Estimates for ideal, clean interfaces

We ran ML-estimated r²SCAN+rVV10 on Sb(0001) covered by LiTl(111) and found that its work of separation W_sep is 0.7 J/m^2.

When I-4 Ni3P(100) on Cmcm BaPd(010) is calculated with ML-estimated r²SCAN+rVV10, the work of separation W_sep is 2 J/m^2.